Learned estimates of DFT results

ML-r²SCAN run on triclinic FClO3 (P1) finished: bulk modulus = 8 GPa